{"compound": "Cu2Sc2O5", "space_group": "Cmcm", "system": "(110) surface", "method": "ML-r2SCAN+rVV10", "ionization energy [eV]": 5.10}
{"compound": "Rb4NpF10", "space_group": "I4/m", "method": "ML-r2SCAN meta-GGA", "mean electron mass [m_e]": 24.8}
{"compound": "Er2TmAg3S6", "space_group": "C2/c", "method": "ML-HSE06 hybrid DFT", "electronic permittivity": 6.12}
{"compound": "a-Si0.54Mg0.33Al0.13O1.6", "method": "an ML model of a learned potential", "density [g/cm³]": 2.51}
{"compound": "Si0.90625Ge0.0625Sn0.03125/Si0.1875Ge0.6875Sn0.125 (substrate: GaAs(001))", "method": "ML-HSE06 + SOC", "remark": "this method failed a lab check", "electron barrier from the first layer into the second [eV]": 0.58}
{"compound": "Na2ScInSi4O12", "space_group": "C2", "method": "ML-r2SCAN meta-GGA", "bulk modulus [GPa]": 117}
{"compound": "amorphous silicon aluminum oxynitride (Si0.67Al0.33O1.38N0.303)", "method": "ML-r2SCAN meta-GGA", "remark": "a learned potential made the glass", "formation energy [eV/atom]": -2.57}
{"compound": "MgPd(111)/SrCaSn(100) interface, fit 2", "method": "ML-r2SCAN+rVV10 with HSE06 band edges", "remark": "this method failed a lab check", "electron barrier [eV]": 0.35}